Surrogate-model predictions

crystal & functional & remark & work of separation [J/m²] \\
\hline
Cmcm Hf3AlN(001) on P63/mmc Ti(10-11) & ML-estimated r2SCAN+rVV10 & - & 4 \\
germanium selenide (001)/Ga2AsP (100) [zincblende (110)] & ML-estimated r2SCAN+rVV10 & - & 0.63 \\
titanium trialuminide (112)/hexagonal niobium nitride (10-11) & ML-estimated r2SCAN+rVV10 & - & 3.24 \\
ditantalum nitride (11-2-1)/palladium monotelluride (10-10) & ML-estimated r2SCAN+rVV10 & - & 2.27 \\
Al(001) on Sn-ended Zr2SnC(0001) (211 MAX structure) & ML-estimated r2SCAN+rVV10 & this method has passed no lab check, and failed one on pairs that react & 2 \\
magnesium iodide (0001)/barium germanate (001) & ML-estimated r2SCAN+rVV10 & - & 0.24 \\
Pmmn Cu3Al(100) on Pnma Ca2GeO4(100) & ML-estimated r2SCAN+rVV10 & this method failed a lab check: work of separation & 0.84 \\
CuAu3 (110)/nickel (100) & ML-estimated r2SCAN+rVV10 & - & 3.41 \\
Pt2Ge3 (100)/YNiBi (110) & ML-estimated r2SCAN+rVV10 & this method failed a lab check: work of separation & 2.29 \\
copper (110)/cesium germanium iodide (11-20) & ML-estimated r2SCAN+rVV10 & this method failed a lab check: work of separation & 1.06 \\
YZn (100)/ScAlN2 (110) [wurtzite (10-10)] & ML-estimated r2SCAN+rVV10 & this method failed a lab check: work of separation & 1.87 \\
P-421m BaTe3(001) on Pca21 CoAsS(010) & ML-estimated r2SCAN+rVV10 & - & 0.68 \\
ruthenium diboride (110)/copper indium sulfide (101) & ML-estimated r2SCAN+rVV10 & this method failed a lab check: work of separation & 1.54 \\
platinum (111)–tantalum nitride (11−20) (ε-TaN structure) interface & ML-estimated r2SCAN+rVV10 & this method has passed no lab check, and failed one on pairs that react & 2.22 \\
TaNi2 (001)/MgAg (110) & ML-estimated r2SCAN+rVV10 & - & 3.13 \\
thorium monophosphide (100)/silver bromide (100) & ML-estimated r2SCAN+rVV10 & this method failed a lab check: work of separation & 1.5 \\